Rough figures, taken from calculations and perturbed at random

Calculations on a defect pair of a P vacancy and a substitutional N impurity at the P site (V_P–N_P) in indium monophosphide with approximate hybrid DFT (HSE06) yield a pairing energy for neutral pair from neutral constituents (positive = bound) of -0.1 eV. With approximate DFT (r2SCAN), we obtain for migration of the Sn interstitial in zinc(II) sulfide in F-43m (zinc-blende, net charge 0) (remark: The lowest form's or the saddle's largest moves, in the smaller cell and then in HSE06, add up to over 0.8 Å, so HSE06's value is less sure) a ΔE_m for 3D migration of 0.6 eV.